Surrogate-model predictions

## nickel germanide (101) covered by osmium(10-10)
ML-estimated r2SCAN+rVV10 results
work of separation: 4.15 J/m²

## TbHg(110) covered by Ti3AlN(110)
ML-estimated r2SCAN+rVV10 results
work of separation: 3.05 J/m²

## Ag3Sn(001) covered by PdHg(110)
ML-estimated r2SCAN+rVV10 results
work of separation: 1.72 J/m²

## I4/mmm MoSi2(001) on Pm-3m ThRh3(111)
ML-estimated r2SCAN+rVV10 results
work of separation: 4.07 J/m²

## I4/mmm In(110) on C2/m Pt3Si(11-1)
ML-estimated r2SCAN+rVV10 results
work of separation: 2.46 J/m²

## F-43m AlSb(110) on Fm-3m NiO(100)
ML-estimated r2SCAN+rVV10 results
work of separation: 0.72 J/m²

## ditungsten boride (101) covered by CoPt(101)
ML-estimated r2SCAN+rVV10 results
work of separation: 4.42 J/m²

## I4/mmm VNi3(001) on Im-3m Nb(100)
ML-estimated r2SCAN+rVV10 results
work of separation: 4.41 J/m²